# Values estimated by a neural network for real and hypothetical materials (not first-principles results)

Task: estimate the ML-r2SCAN meta-GGA result for the Y<sub>7</sub>Ga<sub>17</sub>Pt<sub>8</sub>(110) surface in Pmn2<sub>1</sub>.
Answer: specific surface energy 1.31 J m⁻²

Q: What does ML-r2SCAN meta-GGA give for the v<sub>Si</sub><sup>0</sup> defect in V<sub>3</sub>Si<sub>2</sub> in P4/mbm (Si-rich limit)?
A: The energy of formation is 2.54 eV.

Task: estimate the ML-r²SCAN+rVV10 with HSE06 band edges result for P63/mmc Ta4AlC3(0001) on Fm-3m Li2Te(111) (remark: this method failed a lab check).
Answer: electron injection barrier 0.45 eV

Task: estimate the ML-r2SCAN meta-GGA result for AgHfGe<sub>2</sub> in C2/c.
Answer: G 50 GPa

Q: What does ML-r2SCAN meta-GGA give for zirconia with a largely disordered CaCd overlayer, with 4.5 O/nm² at the interface (remark: a learned potential made the glass)?
A: The unrelaxed W<sub>ad</sub> is 3.46 J m⁻².

Q: What does ML-r2SCAN meta-GGA give for V<sub>5</sub>Fe<sub>6</sub>B<sub>2</sub>Ru<sub>6</sub>W<sub>2</sub> in P4/mmm?
A: The incompressibility is 239 GPa.

Q: What does ML-r²SCAN on a learned potential's paths give for B migration by the vacancy mechanism in TeB2 in I41/amd (path: the easiest)?
A: The diffusion barrier is 1.93 eV.

Task: estimate the ML-r²SCAN+rVV10 result for Tb3As2S in C2/m.
Answer: heat of formation -2.04 eV atom⁻¹

Q: What does ML-r²SCAN with HSE06 band edges give for the Mn<sub>i</sub> defect in Mn<sub>2</sub>SiO<sub>4</sub> olivine (remark: further charges may be stable)?
A: The transition level ε(+/0) measured from the VBM is 3.36 eV.

Q: What does ML-r2SCAN meta-GGA give for Ba3ScRhO6 in R-3c?
A: The static dielectric constant ε<sub>0</sub> is 14.9.

Q: What does ML-r2SCAN meta-GGA give for MgGa2 on AlGaSb2(001)?
A: The interfacial energy is 0.47 J m⁻².

Task: estimate the ML-r2SCAN meta-GGA result for NaVSb<sub>2</sub>F<sub>12</sub> in P-42m.
Answer: incompressibility 17.0 GPa

Task: estimate the ML-r²SCAN with HSE06 band edges result for Sc5Si3 on Si(110) (remark: this method failed a lab check).
Answer: electron injection barrier 0.26 eV

Task: estimate the ML-r2SCAN meta-GGA result for SrMg<sub>2</sub>Cl<sub>6</sub> in Pnma (temperature: 300).
Answer: average lattice thermal conductivity κ<sub>L</sub> at room temperature without isotope scattering (Boltzmann transport equation, r2SCAN) 1.37 W m-1 K-1

Q: What does ML-r2SCAN meta-GGA give for the GeW<sub>4</sub>(201) surface in C2/m?
A: The electron work function is 4.48 eV.

Task: estimate the ML-r²SCAN+rVV10 with HSE06 band edges result for InGaN<sub>2</sub>(100) [wurtzite (11-20)]/zinc orthostannate (100) [spinel (110)].
Answer: barrier height for holes going from the film to the substrate 1.10 eV